Calculated results with some random noise added

approximate HSE06 run on 3C-SiC (space group F-43m, No. 216), Al-B pair (Al_Si–B_Si) finished: (-/2-) level relative to the valence band maximum = 1.01 eV
approximate HSE06 run on monoclinic Ga2O3, Al-S pair (Al_Ga–S_O) finished: (2+/0) level relative to the valence band maximum = 2.05 eV
approximate HSE06 run on monoclinic HfO2 (space group P21/c), Lu on Hf's site next to S on O's site (remark: a level of Lu_Hf–S_O may be missing) finished: (3+/+) level relative to the valence band maximum = 1.39 eV
approximate HSE06 run on cubic Y2O3, Si-Zr pair (Si_Y–Zr_Y) finished: (0/-) level relative to the valence band maximum = 5.34 eV
approximate HSE06 run on GaAs, C-Ga pair (C_As–Ga_As) finished: (-/2-) level relative to the valence band maximum = 0.71 eV
approximate HSE06 run on ordered Hf0.5Zr0.5O2 (space group Pc, No. 7), La-La pair (La_Hf–La_Zr), ordered alloy finished: (0/2-) level relative to the valence band maximum = 1.15 eV
approximate HSE06 run on Si, Bi-Pt pair (Bi_Si–Pt_Si) (remark: Bi_Si–Pt_Si(-1) has rearranged away from the named sites) finished: (0/-) level relative to the valence band maximum = 0.39 eV
approximate HSE06 run on β-Si3N4, Al-vacancy pair (Al_Si–V_N) (remark: at or just beyond a band edge in HSE06) finished: (2-/3-) level relative to the valence band maximum = 6.11 eV
approximate HSE06 run on 2H-WS2 (space group P6_3/mmc, No. 194), Ta-vacancy pair (Ta_W–V_W) (remark: Ta_W–v_W(-3) may not be converged) finished: (2-/3-) level relative to the valence band maximum = 1.33 eV
approximate HSE06 run on 2H-MoS2 (space group P63/mmc), Nb on Mo's site next to P on S's site finished: (-/2-) level relative to the valence band maximum = 0.35 eV
approximate HSE06 run on h-BN (space group P6_3/mmc, No. 194), Al-Be pair (Al_B–Be_B) finished: (0/-) level relative to the valence band maximum = 0.97 eV
approximate HSE06 run on wurtzite AlN (space group P63mc), Al vacancy (remark: v_Al can rearrange into a lower defect) finished: (+/0) level relative to the valence band maximum = 1.3 eV
approximate HSE06 run on hafnon (HfSiO4), Al-Si pair (Al_Si–Si_Hf) (remark: Al_Si–Si_Hf(+1) can rearrange into a lower defect; Al_Si–Si_Hf can rearrange into a lower defect; the host may rearrange around Al_Si–Si_Hf(+1)) finished: (+/0) level relative to the valence band maximum = 0.75 eV
approximate HSE06 run on sinoite (Si2N2O), Al-vacancy pair (Al_Si–V_O) (remark: at or just beyond a band edge in HSE06) finished: (-/2-) level relative to the valence band maximum = 6.57 eV
approximate HSE06 run on alpha-quartz SiO2 (space group P3_221, No. 154), F-Ge pair (F_O–Ge_Si) finished: (0/-) level relative to the valence band maximum = 4.75 eV
approximate HSE06 run on GaN, Ca-F pair (Ca_Ga–F_N) finished: (+/-) level relative to the valence band maximum = 3.3 eV
approximate HSE06 run on alpha-Al2O3, C-F pair (C_Al–F_O) (remark: C_Al–F_O can rearrange into a lower defect) finished: (2+/+) level relative to the valence band maximum = 4.56 eV
approximate HSE06 run on C-type Sc2O3, Zr-vacancy pair (Zr_Sc–V_Sc) (remark: at or just beyond a band edge in HSE06) finished: (2-/4-) level relative to the valence band maximum = 6.08 eV
approximate HSE06 run on zinc blende Si0.5Ge0.5 (space group F-43m, No. 216), P-vacancy pair (P_Ge–V_Si), ordered alloy finished: (0/-) level relative to the valence band maximum = -0.07 eV
approximate HSE06 run on ZnO, Li-Mg pair (Li_Zn–Mg_Zn) finished: (0/-) level relative to the valence band maximum = 0.76 eV
approximate HSE06 run on monoclinic ZrO2 (space group P21/c), Nb on Zr's site next to a vacancy of O finished: (-/2-) level relative to the valence band maximum = 5.51 eV
approximate HSE06 run on MgO, N-Ti pair (N_O–Ti_Mg) finished: (+/0) level relative to the valence band maximum = 4.07 eV